These calculated values have been blurred a little, so none is exact.

The predicted binding energy (positive if they attract) (Cl_O(-1) + v_O(0) → Cl_O–v_O(-1)) for a nearest-neighbor Cl(O)–V(O) pair in α-Al2O3 (remark: the host may rearrange around Cl_O–v_O(-1); the host may rearrange around Cl_O(-1)), using approximate DFT-r2SCAN, is about 2.31 eV.
We consider ErPt3 in contact with β-Ga2O3(001) (remark: this method failed its lab check; 4f levels left out), for which the approximate r²SCAN with HSE06 band edges electron barrier is 0.77 eV.
In this work, the electron barrier from the first layer into the second for the In0.4375Ga0.5625As/GaAs0.375Sb0.625 interface, coherently strained to (001)-oriented InP at the approximate HSE06 + SOC level is 0.44 eV.
With exchange and correlation described by approximate r²SCAN+rVV10, the unrelaxed work of separation for monolayer WSe2 on TiC(100) is about 0.50 J/m².
The approximate r²SCAN+rVV10 with HSE06 band edges valence offset (film less substrate) for I-42d AgGaS2(101) deposited on I4/mcm SrS2(112) is about -0.50 eV.
Our approximate DFT-HSE06 estimate of the segregation energy (from the interior of GaAs) for Ge in place of Al or Ga at the interface of AlAs on GaAs(001) (1.56×10¹⁴ per cm²) is about -0.1 eV.
